ML estimates for real and hypothetical materials (not simulated directly):

Fm-3m VN(100) on F-43m ScPtSb(110) was studied in ML-r²SCAN+rVV10 (remark: this method failed a lab check), where its ideal work of separation (W_sep) equals 1.34 J/m2.
a cubic LiBr(100)/orthorhombic RuP2(101) junction was studied in ML-r²SCAN+rVV10 (remark: this method failed a lab check), where its ideal work of separation (W_sep) equals 0.49 J/m2.
Within ML-r²SCAN+rVV10, a hexagonal FeSn(10-10)/cubic LaZn(110) junction (remark: this method failed a lab check) is found to have an ideal work of separation (W_sep) of 2.39 J/m2.
Within ML-r²SCAN+rVV10, Fd-3m ZnFe2O4(100) on I-43m Li3NbO4(100) (remark: this method failed a lab check) is found to have an ideal work of separation (W_sep) of 1.20 J/m2.
Fm-3m Cu(110) on Pbam PbZrO3(001) was studied in ML-r²SCAN+rVV10 (remark: this method failed a lab check), where its ideal work of separation (W_sep) equals 1.44 J/m2.
Within ML-r²SCAN+rVV10, a cubic Cu3Au(100)/hexagonal CdS(10-10) junction (remark: this method failed a lab check) is found to have an ideal work of separation (W_sep) of 1.46 J/m2.
Fd-3m LaRu2(100) on I41/amd TiO2(101) was studied in ML-r²SCAN+rVV10 (remark: this method failed a lab check), where its ideal work of separation (W_sep) equals 2.05 J/m2.
an orthorhombic PtGe(001)/cubic LuMg(111) junction was studied in ML-r²SCAN+rVV10 (remark: this method failed a lab check), where its ideal work of separation (W_sep) equals 3.72 J/m2.
Within ML-r²SCAN+rVV10, a trigonal Zr5Te6(10-11)/tetragonal TaTe4(100) junction (remark: this method failed a lab check) is found to have an ideal work of separation (W_sep) of 0.69 J/m2.
Within ML-r²SCAN+rVV10, an orthorhombic Cu2SnTe3(010)/hexagonal InN(0001)A junction (remark: this method failed a lab check) is found to have an ideal work of separation (W_sep) of 1.45 J/m2.
a cubic TiC(100)/triclinic HfZrO4(101) [baddeleyite (-101)] junction was studied in ML-r²SCAN+rVV10 (remark: this method failed a lab check), where its ideal work of separation (W_sep) equals 1.48 J/m2.
Within ML-r²SCAN+rVV10, a tetragonal RbN3(101)/tetragonal CuGaSe2(101) junction (remark: this method failed a lab check) is found to have an ideal work of separation (W_sep) of 0.46 J/m2.
Within ML-r²SCAN+rVV10, a B2 HoMg(110)/orthorhombic NiGe(101) junction (remark: this method failed a lab check) is found to have an ideal work of separation (W_sep) of 3.11 J/m2.
Within ML-r²SCAN+rVV10, a tetragonal BiOI(001)/tetragonal ZrS(001) junction (remark: this method failed a lab check) is found to have an ideal work of separation (W_sep) of 0.44 J/m2.
P63/mmc MgMoN2(0001) on P63mc BeO(0001)B, fit 2 was studied in ML-r²SCAN+rVV10 (remark: this method failed a lab check), where its ideal work of separation (W_sep) equals 2.43 J/m2.
Within ML-r²SCAN+rVV10, a tetragonal ZrO2(001)/tetragonal LaOBr(001) junction (remark: this method failed a lab check) is found to have an ideal work of separation (W_sep) of 0.37 J/m2.
P63/mmc InGaO3(10-10) on Pm-3m Ca3SnO(110) was studied in ML-r²SCAN+rVV10 (remark: this method failed a lab check), where its ideal work of separation (W_sep) equals 1.75 J/m2.
a trigonal SrMg2Bi2(10-11)/hexagonal WS2(0001) junction was studied in ML-r²SCAN+rVV10 (remark: this method failed a lab check), where its ideal work of separation (W_sep) equals 0.37 J/m2.
Within ML-r²SCAN+rVV10, a tetragonal Hf3Si2(111)/cubic C(110) junction, coincidence cell 3 (remark: this method failed a lab check) is found to have an ideal work of separation (W_sep) of 4.69 J/m2.
a cubic CaO(100)/rhombohedral CaMgC2O6(10-11) junction was studied in ML-r²SCAN+rVV10 (remark: this method failed a lab check), where its ideal work of separation (W_sep) equals 0.66 J/m2.
Within ML-r²SCAN+rVV10, an orthorhombic OsP2(010)/cubic AgCl(100) junction (remark: this method failed a lab check) is found to have an ideal work of separation (W_sep) of 0.92 J/m2.
Within ML-r²SCAN+rVV10, a phase III KNO3(11-20)/rhombohedral Ba2NF(10-14) junction (remark: this method failed a lab check) is found to have an ideal work of separation (W_sep) of 0.47 J/m2.
a chalcopyrite MgGeAs2(001)/cubic Ar(100) junction was studied in ML-r²SCAN+rVV10 (remark: this method failed a lab check), where its ideal work of separation (W_sep) equals 0.12 J/m2.
a cubic BaO(100)/hexagonal V2AlC(0001) junction was studied in ML-r²SCAN+rVV10 (remark: this method failed a lab check), where its ideal work of separation (W_sep) equals 1.64 J/m2.
Within ML-r²SCAN+rVV10, P-31m InSiTe3(0001) on F-43m SiC(110) (remark: this method failed a lab check) is found to have an ideal work of separation (W_sep) of 0.66 J/m2.
Within ML-r²SCAN+rVV10, a wurtz-stannite Cu2ZnSiS4(010)/α-Ti3SiC2(0001) junction (remark: this method failed a lab check) is found to have an ideal work of separation (W_sep) of 2.84 J/m2.
Within ML-r²SCAN+rVV10, a cubic SrMg(111)/triclinic HfZrO4(001) [baddeleyite (001)] junction (remark: this method failed a lab check) is found to have an ideal work of separation (W_sep) of 1.49 J/m2.
an orthorhombic VB(010)/α-CdP2(100) junction was studied in ML-r²SCAN+rVV10 (remark: this method failed a lab check), where its ideal work of separation (W_sep) equals 2.72 J/m2.
Within ML-r²SCAN+rVV10, a rhombohedral KSmS2(0001)/hexagonal Dy(10-10) junction (remark: this method failed a lab check) is found to have an ideal work of separation (W_sep) of 0.25 J/m2.
Within ML-r²SCAN+rVV10, P-3m1 Ag2F(10-10) on Im-3 IrAs3(100) (remark: this method failed a lab check) is found to have an ideal work of separation (W_sep) of 1.36 J/m2.
Within ML-r²SCAN+rVV10, Pnma Ir3Si4(100) on Pm-3m BaSnO3(100) (remark: this method failed a lab check) is found to have an ideal work of separation (W_sep) of 2.92 J/m2.
Within ML-r²SCAN+rVV10, a fcc Au(111)/cubic Rb2Te(110) junction (remark: this method failed a lab check) is found to have an ideal work of separation (W_sep) of 0.78 J/m2.